{"compound": "monoclinic BaMgIr", "space_group": "C2/m, No. 12", "method": "ML-r2SCAN meta-GGA", "Drude plasma energy ħΩ_p [eV]": 2.70}
{"compound": "cubic ordered V₃In₀.₅Al₀.₅", "space_group": "Pm-3, No. 200", "method": "ML-r2SCAN meta-GGA", "Drude plasma energy ħΩ_p [eV]": 1.77}
{"compound": "orthorhombic GaPd", "space_group": "Pnma, No. 62", "method": "ML-r2SCAN meta-GGA", "Drude plasma energy ħΩ_p [eV]": 6.01}
{"compound": "trigonal Zn₃InCu₇Ir", "space_group": "P-3m1, No. 164", "method": "ML-r2SCAN meta-GGA", "Drude plasma energy ħΩ_p [eV]": 5.98}
{"compound": "Sr2Ni16Al", "space_group": "R3m", "method": "ML-r2SCAN meta-GGA", "Drude plasma energy ħΩ_p [eV]": 2.81}
{"compound": "cubic CaAcTl₂", "space_group": "Fm-3m, No. 225", "method": "ML-r2SCAN meta-GGA", "Drude plasma energy ħΩ_p [eV]": 5.04}
{"compound": "monoclinic Mn₃Se₄Cu", "space_group": "C2/m, No. 12", "method": "ML-r2SCAN meta-GGA", "Drude plasma energy ħΩ_p [eV]": 2.69}
{"compound": "orthorhombic ThGa", "space_group": "Cmcm, No. 63", "method": "an ML model of the bands' velocities (r2SCAN, with PBEsol's spin-orbit correction)", "intraband plasma energy at the r2SCAN level [eV]": 3.13}
{"compound": "NiRh5Au6", "space_group": "Immm", "method": "ML-r2SCAN meta-GGA", "Drude plasma energy ħΩ_p [eV]": 4.01}
{"compound": "Sc6PdP2S3", "space_group": "C2/m", "method": "ML-r2SCAN meta-GGA", "Drude plasma energy ħΩ_p [eV]": 2.74}
{"compound": "orthorhombic Th₃Tl₅", "space_group": "Cmcm, No. 63", "method": "ML-r2SCAN meta-GGA", "Drude plasma energy ħΩ_p [eV]": 2.55}
{"compound": "triclinic Ta₂₁MnFeSiC₃", "space_group": "P-1, No. 2", "method": "ML-r2SCAN meta-GGA", "intraband plasma energy at the r2SCAN level [eV]": 1.98}
{"compound": "orthorhombic SmRhAs₂", "space_group": "Pnma, No. 62", "method": "ML-r2SCAN meta-GGA", "Drude plasma energy ħΩ_p [eV]": 2.25}
{"compound": "monoclinic ordered Hf₀.₂₅Zr₀.₂₅Ti₀.₅N", "space_group": "P2/m, No. 10", "method": "ML-r2SCAN meta-GGA", "Drude plasma energy ħΩ_p [eV]": 7.05}
{"compound": "tetragonal Sc₄CoRh₃", "space_group": "P4/mmm, No. 123", "method": "ML-r2SCAN meta-GGA", "Drude plasma energy ħΩ_p [eV]": 3.64}
{"compound": "orthorhombic ordered Hf₁.₅Zr₀.₅O₃", "space_group": "Cmm2, No. 35", "method": "ML-r2SCAN meta-GGA", "Drude plasma energy ħΩ_p [eV]": 1.78}